* Cs$_2$Sr(CO$_3$)$_2$ in R$\bar{3}$m, #166: ML-r²SCAN shifted to the HSE06 gap birefringence Δn at 589 nm 0.134
* La4Ni2O7 in P21/c: ML-r²SCAN+U spontaneous magnetization 0.012 T
* Ga$_3$Fe$_7$CoCuNi$_3$ in Pm, #6: ML-r2SCAN meta-GGA current spin polarisation P 83 %
* GdZnFe$_5$O$_{10}$ (gadolinium zinc iron oxide) in P2$_1$/c, #14: ML-r²SCAN+U E 187 GPa
* CrTiN$_2$ (chromium titanium nitride) in I4$_1$/amd, #141: ML-r2SCAN meta-GGA crystal density 5.70 g cm⁻³
* C$_8$H$_{12}$HgAs$_2$S$_2$ in C2/c, #15: ML-HSE06 hybrid DFT predicted minimum direct band gap with spin-orbit coupling 3.40 eV
* intermetallic LaSr$_5$Mg$_6$ in Cmmm, #65: ML-r2SCAN meta-GGA Im ε$_{inter}$ at ħω = 1.5 eV 12.4
* intermetallic LaPt$_2$Sn in Amm2, #38: ML-r2SCAN meta-GGA minimum unscreened ħω_p over polarizations 2.93 eV
* BaSb$_2$ (barium antimonide) in P6/mmm, #191: ML-r²SCAN+rVV10 ε$_2$ at 633 nm 11.9
* Pu$_3$O (plutonium oxide) in I$\bar{4}$, #82: ML-r2SCAN meta-GGA Im ε$_{inter}$ at ħω = 3 eV 12.3
* SrCa$_2$PtS (strontium calcium platinum sulfide) in P4/mmm, #123: ML-r2SCAN meta-GGA optical absorption per unit volume of a small spherical particle in water between 400 and 700 nm 19.3 μm²/μm³
* Cr(Se$_2$O$_5$)(HSeO$_3$) in P2$_1$/c, #14: ML-r²SCAN+U shifted to the HSE06 gap ideal solar cell efficiency η (thickness L = 0.5 μm, direct absorption) 0.0 %
* Ba$_3$Sc$_7$Bi$_2$Te$_8$As in P4/mmm, #123: ML-r²SCAN+rVV10 crystal density 5.88 g cm⁻³
* intermetallic Pt$_2$WRh$_9$ in P4/mmm, #123: ML-r2SCAN meta-GGA optical absorption per unit volume of a small spherical particle in water between 400 and 700 nm 7.45 μm²/μm³
* tetragonal MoSi$_2$ (110)/cubic BaTe (100): ML-r²SCAN+rVV10 interface dipole 0.99 eV
* Y7ScSn8Pd8 in P4/nmm: ML-r2SCAN meta-GGA predicted band-gap energy (incl. SOC) 0.00 eV
* Zr$_4$Sc$_6$CoTe$_4$Pb$_3$ in Fdd2, #43: ML-r2SCAN meta-GGA ρλ along the worst axis 70 ×10⁻¹⁶ Ω m²
* Ag3NaS2 in P1: ML-r2SCAN meta-GGA transverse acoustic velocity 1.34 km/s
* intermetallic Ca$_2$Au$_3$ in Immm, #71: ML-r2SCAN meta-GGA optical absorption per unit volume of a small spherical particle in water between 400 and 700 nm 34.2 μm²/μm³
* Ni$_7$SbAs$_2$ in I4/mmm, #139: ML-r2SCAN meta-GGA 650 nm reflectance 57.6 %
* Pm-3n Mo3Si(100) on P41212 SiO2(001): ML-r²SCAN+rVV10 with HSE06 band edges (remark: this method failed a lab check) Φ$_{Bp}$ 4.49 eV
* MgZrCoPd in F-43m: ML-r2SCAN meta-GGA 450 nm reflectance 48.1 %
* intermetallic La$_6$AlGa$_5$ in Immm, #71: ML-r2SCAN meta-GGA Im ε$_{inter}$ at ħω = 0.5 eV 13.9
* intermetallic Rb$_3$Zn$_2$AuBi$_3$ in Ibca, #73: ML-r²SCAN+rVV10 shifted to the HSE06 gap n$_c$(589 nm) 3.77
* ZnNiF$_4$ (zinc nickel fluoride) in P$\bar{1}$, #2: ML-r²SCAN+U magnon bandwidth 5.7 meV
* Tl$_2$MnNb$_6$Cl$_{18}$ (thallium manganese niobium chloride) in R$\bar{3}$, #148: ML-r²SCAN+U and HSE06 centre of the most intense infrared absorption band 312 cm⁻¹
* BaBi$_3$Fe$_3$TiO$_{12}$ in R3, #146: ML-r²SCAN+U and HSE06 largest energy harvesting figure of merit e$_{31}$,f²/ε 35.44 GPa
* K$_4$Nb$_3$RuSe$_9$O$_3$ in P$\bar{4}$2$_1$m, #113: ML-r2SCAN meta-GGA Ranganathan–Ostoja-Starzewski anisotropy index 1.71
* intermetallic Zr$_4$Al$_5$InSn in C2, #5: ML-r2SCAN meta-GGA negative of the ratio of the real to the imaginary part of the permittivity at 633 nm 0.00
* Y$_2$Mn$_3$Fe$_5$Co$_3$Te$_2$O$_{24}$ in P2$_1$/m, #11: ML-r²SCAN+U energy separation to the next valence band of the same spin 0.018 eV
* SrCaInN in I4/m: ML-r2SCAN meta-GGA lightness (L*) 68.3
* C$_4$H$_4$BaO$_6$ in P2$_1$2$_1$2$_1$, #19: ML-r2SCAN meta-GGA predicted change in band gap per unit volumetric strain 0.36 eV